Estimated by a model fitted to DFT

β-Ga2O3, 1NN complex of Ga at an interstitial site with the As_Ga substitutional defect by ML-estimated HSE06 (remark: shallow levels aren't counted) => E(+5/+3) − E_VBM 1.52 eV